K3NaPr2NpRuO12 (space group P2_1/c) | ML-r2SCAN | bulk modulus B0: 86 GPa
La(111)/ZrSi(210) (FeB type) | ML-r²SCAN+rVV10 (remark: this method failed a lab check) | interfacial cleavage energy: 2.40 J m⁻²
Si2N2O(010) [Cmc2_1] covered by SrMg2As2(0001) [P-3m1] | ML-r²SCAN+rVV10 (remark: this method failed a lab check) | work of separation (WoS): 1.91 J m⁻²
glassy HfO2–Li2O–Y2O3–La2O3 (45 mol% HfO2, 20.9 mol% Li2O, 19.4 mol% Y2O3, 14.7 mol% La2O3) | ML-r²SCAN with HSE06's shift (remark: a learned potential made the glass; this method failed a lab check) | predicted Tauc gap: 5.39 eV
amorphous As29Ge13Sb10S27Te21 | ML-HSE06 (remark: a learned potential made the glass) | predicted electronic gap not counting tail states: 1.77 eV
GeO2 (space group P-3m1), neutral missing oxygen atom (v_O), oxygen chemical potential at its upper limit | ML-r2SCAN | formation energy E_f: 4.26 eV
glassy Si0.96Al0.04O1.44N0.36 | ML-r²SCAN+rVV10 (remark: a learned potential made the glass) | ΔE_form: -2.51 eV atom⁻¹
InxGa1−xAs (x = 0.125)/InxAl1−xAs (x = 0.5) heterojunction, (001) orientation, at the in-plane lattice constant of In0.5Al0.5As | ML-HSE06 with spin–orbit coupling (remark: this method failed a lab check) | CBM of In0.5Al0.5As relative to In0.125Ga0.875As: 0.40 eV